These calculated values have been blurred a little, so none is exact.

Q: What is the approximate HSE06 (+3/+1) charge transition level above the VBM for an antimony-on-germanium substitution adjacent to the oxygen vacancy in rutile germanium dioxide (P4_2/mnm)? A: about 1.13 eV.
The approximate PBE0 value of the (0/-1) charge transition level above the VBM for a carbon-on-nitrogen substitution adjacent to a zinc-on-aluminum substitution in aluminum nitride (AlN) is 1.31 eV.
The approximate HSE06 result for the (-1/-3) charge transition level above the VBM of an oxygen-on-nitrogen substitution adjacent to the silicon vacancy in beta-silicon nitride (remark: the host may rearrange around O_N–v_Si(-1); O_N–v_Si can rearrange into a lower defect) is about 2.35 eV.
Approximate HSE06 predicts the (0/-1) charge transition level above the VBM for a tungsten-on-hafnium substitution in monoclinic hafnium oxide to be about 5.4 eV.
With exchange and correlation described by approximate r2SCAN, the (+1/0) charge transition level above the VBM for a carbon-on-nitrogen substitution adjacent to a phosphorus-on-silicon substitution in beta-silicon nitride (P6_3/m) is 0.68 eV.
For reference, the approximate HSE06 (+1/0) charge transition level above the VBM for a fluorine-on-oxygen substitution adjacent to a magnesium-on-gallium substitution in monoclinic gallium oxide is about 0.6 eV.
